Surrogate-model predictions

| Formula | Space group | Case | Method | Result |
|---|---|---|---|---|
| polar orthorhombic HfO2 | Pca21, no. 29 | O_i–Mg_Hf | estimated HSE06 | binding energy (positive if they attract) (Mg_Hf(-2) + O_i(-2) → Mg_Hf–O_i(-4)) -0.19 eV |
| 4H-SiC | - | O_C–Al_C | ML-estimated HSE06 | binding energy (positive if they attract) (Fermi level at mid-gap) 1.58 eV |
| GaN | - | Mo_Ga–Ca_Ga | ML-predicted HSE06 | binding energy (positive if they attract) (between neutral defects) 2.68 eV |